Values estimated by a neural network for possibly hypothetical materials

At the ML-r2SCAN meta-GGA level, amorphous Ge35Se33S17Te15 (remark: a learned potential made the glass) shows a DC dielectric constant of 11.2.

At the ML-r2SCAN meta-GGA level, ScPd6Sb5 (Cmmm) shows an estimated energy gap of 0.00 eV.

According to ML-DD-RSH-CAM, a Li dopant on a Sr site (Li_Sr) in Sr2Y2O5 (C2/m, #12) (remark: further charges may be stable) has a transition level ε(0/-) measured from the VBM of 2.04 eV.

According to ML-r2SCAN meta-GGA, Re in the Pt matrix (T = 550 K) has a ΔG_seg (bulk → GB) of -0.01 eV.

According to ML-DD-RSH-CAM, the Al self-interstitial (Al_i) in Al3Si2HO9 (Pm, #6) (remark: further charges may be stable) has a transition level ε(+/0) measured from the VBM of 7.64 eV.

According to ML-r2SCAN meta-GGA, Sr3Ni3Ge2SbAu3 (R3m, #160) has a formation enthalpy of -0.56 eV/atom.

At the ML-r²SCAN+rVV10 with HSE06 band edges level, a fcc Pd(110) contact to rhombohedral ZnSnF6(01-12) (remark: this method failed a lab check) shows a ΦBn of 0.15 eV.

At the ML-r2SCAN meta-GGA level, KAlGe3O8 (Cm) shows an effective hole mass of 4.5 m₀.